# Estimates from a network trained on simulations

ML-r2SCAN+U run on AgFeCl6 (R-3m) finished: logarithmic volume derivative of the magnetic moment = 0.10
ML-r²SCAN run on Re2V2Si (I4/mmm) finished: logarithmic volume derivative of the magnetic moment = 8.42